Q: What does ML-DFT (r2SCAN) give for hexagonal YCr3S6 [P63/mcm]?
A: The universal anisotropy index A^U is 0.204.

Q: What does ML-DFT (r2SCAN) give for orthorhombic Li10AgGeP3S3 [Pca21]?
A: The universal anisotropy index A^U is 0.170.

Q: What does ML-DFT (r2SCAN) give for hexagonal Nb4SiC2P [P-6m2]?
A: The universal anisotropy index A^U is 0.70.

Task: estimate the ML-r2SCAN+rVV10 result for orthorhombic BaSrZnP2 [Cmc21].
Answer: universal anisotropy index A^U 1.02

Task: estimate the ML-DFT (r2SCAN) result for monoclinic MgTi5In4Ga6Co3 [P21].
Answer: universal anisotropy index A^U 0.114

Task: estimate the ML-DFT (r2SCAN) result for tetragonal U2Cu2Pd [P4/mbm].
Answer: universal anisotropy index A^U 0.43

Task: estimate the ML-r2SCAN+rVV10 result for monoclinic C16H10F2N2 [P21/c].
Answer: universal anisotropy index A^U 4.4

Q: What does ML-DFT (r2SCAN) give for tetragonal SrRhIrGe2 [I-4m2]?
A: The universal anisotropy index A^U is 0.65.

Task: estimate the ML-DFT (r2SCAN) result for monoclinic Ni2Pt8Ge [C2/m].
Answer: universal anisotropy index A^U 0.74

Q: What does ML-DFT (r2SCAN) give for HfCoAuAl [F-43m]?
A: The universal anisotropy index A^U is 0.86.

Task: estimate the ML-DFT (r2SCAN) result for tetragonal Sr4DyCa5 [P4/mmm].
Answer: universal anisotropy index A^U 3.5

Q: What does ML-r2SCAN+rVV10 give for Ba3SrSbN3 [Pmmm]?
A: The universal anisotropy index A^U is 0.89.

Task: estimate the ML-DFT (r2SCAN) result for rhombohedral Sc8CTe4S3 [R-3m].
Answer: universal anisotropy index A^U 0.255

Task: estimate the ML-DFT (r2SCAN) result for cubic Rh3Pb7 [Im-3m].
Answer: universal anisotropy index A^U 0.158

Task: estimate the ML-DFT (r2SCAN) result for tetragonal LaMnMoIr2 [I-4m2].
Answer: universal anisotropy index A^U 0.45

Task: estimate the ML-DFT (r2SCAN) result for tetragonal Nb2RhAg [P4/mmm].
Answer: universal anisotropy index A^U 1.21